ML estimates for possibly hypothetical materials (not calculations):

At the ML-r2SCAN with HSE06's shift level, amorphous Ge38Ta25Al23Hf14 oxide (remark: a learned potential made the glass; this method failed a lab check) shows a predicted Tauc gap of 5.05 eV.
According to ML-r2SCAN+rVV10, amorphous Al40Si37Y23 oxide (remark: a learned potential made the glass) has a Young's modulus of 101 GPa.
At the ML-r2SCAN+rVV10 level, P-1 In4Sn3O12(01-1) on Pm-3m NbIr3(111) (remark: this method failed a lab check) shows a work of separation of 2.86 J/m².
At the ML-r2SCAN+rVV10 level, a neutral K vacancy in KCuMnS2 (space group I-4m2) (K-rich) shows a formation energy of 2.87 eV.
At the ML-r2SCAN+rVV10 with HSE06 band edges level, Pm-3m MgAu(110) on Ia-3 Lu2O3(110) (remark: this method failed a lab check) shows an electron barrier of 1.73 eV.
At the ML-r2SCAN+rVV10 level, melt-quenched amorphous Ge0.55Al0.45O1.78 (remark: a learned potential made the glass) shows a density of 3.80 g/cm³.
According to ML-r2SCAN with hybrid band edges, amorphous Si0.6Dy0.4O1.8 on 4H-SiC (remark: a learned potential made the glass; this method failed a lab check; 4f levels left out) has an electron barrier of 1.85 eV.
According to ML-r2SCAN with hybrid band edges, Si3Ge covered by a-Nb0.7Sm0.3O2.2 (remark: a learned potential made the glass; this method failed a lab check; 4f levels left out) has an electron barrier of 0.69 eV.
At the ML model of a dielectric-dependent hybrid + spin-orbit coupling level, Ba0.5Sr0.5Sn0.5Ti0.5O3/NaSbO3 on BaTiO3(001) (remark: this method failed a lab check) shows an electron barrier from the first layer into the second of -2.66 eV.
At the ML-r2SCAN+rVV10 level, Mg2 Sb2 Sr7 Te6 (space group R-3m) shows a shear modulus of 23.4 GPa.
According to ML-r2SCAN+rVV10, BL MnBi2Te4 (remark: this method failed a lab check) has a work of separation of 0.301 J/m².
At the ML-DFT-r2SCAN level, SiO2/HfO2 (amorphous, oxide dipole layer with Ge/Sn = 50/50) (remark: a learned potential made the glass; this method failed a lab check; the HfO2 is largely crystalline) shows a threshold shift of -0.062 V.
At the ML-DFT-r2SCAN level, amorphous SiAlYOx (Si:Al:Y = 46:40:14) (remark: a learned potential made the glass) shows a predicted gap with tail states of 4.56 eV.
At the ML-r2SCAN+rVV10 level, Ge3 La7 Pt3 Sn5 (space group P2_1/m) shows a formation energy of -1.04 eV/atom.
According to ML-r2SCAN, quasi-harmonic to first order, ThSe2P2 (space group Pnma) has a mean linear thermal expansion at 300 K by r2SCAN of 10.9 10⁻⁶/K.
According to ML-r2SCAN+D3, melt-quenched amorphous Se0.74Si0.11Ge0.1In0.05 (remark: a learned potential made the glass) has a formation energy of -0.23 eV/atom.
At the ML-DFT-r2SCAN level, AlGaAs2(001) with a NiGe overlayer shows an interface energy of 1.19 J/m².
According to ML-r2SCAN+rVV10, a NiAl(110) coating on N-ended Ti3AlN(001) (remark: this method failed a lab check) has a work of separation of 2.69 J/m².
According to ML-DFT-r2SCAN, Mg1 O4 Si1 V1 (space group P1) has a shear modulus of 86 GPa.
At the ML model of a learned potential level, melt-quenched amorphous Al0.51Y0.49O1.5 shows a density of 4.14 g/cm³.
According to ML-DFT-r2SCAN, Ni4Cr3O10 (space group I4/mmm) has a shear modulus of 96 GPa.
According to ML-DFT-r2SCAN, the Ir3 Ta1 Zr2(01-15) surface (space group R-3m) has a work function of 4.12 eV.
At the ML-r2SCAN+rVV10 with HSE06 band edges level, a silver atom occupying a zirconium lattice site in Se2 Zr1 (space group P-3m1) (Δμ at the growth limit of lowest defect ΔHf) (remark: further charges may be stable) shows a formation energy with Fermi level in mid gap of 1.38 eV.
At the ML-r2SCAN+rVV10 level, melt-quenched amorphous Se0.59Te0.25Sb0.16 (remark: a learned potential made the glass) shows a formation energy of 0.00 eV/atom.